Machine-learning estimates for materials that may not exist (not simulated directly).

crystal	symmetry	method	predicted energy gap [eV]
CrInGeBS4	P21/c	ML-r²SCAN	0.51
B₆Co₂₀Hf₂Mg	Fm3̄m	ML-r²SCAN	0.00
FNa₂O	Pmma	ML-r²SCAN	2.68
F₄Ga₂Te	Pmma	ML-r²SCAN+rVV10	0.78
H₅MgTa₄	F222	ML-r²SCAN	0.00
B₃KSi	R3̄m	ML-r²SCAN	2.13
KNaS10Cl2	Cmcm	ML-r²SCAN+rVV10	2.22
As₅ISr₈	P1	ML-r²SCAN+rVV10	1.59
La3GaTe6	Cmc21	ML-r²SCAN+rVV10	1.19
Ge₂HfNi₂	P4/nmm	ML-r²SCAN	0.00
Na₄O₅W	P1̄	ML-r²SCAN+rVV10	3.99
B₂O₃	Aea2	ML-r²SCAN	7.71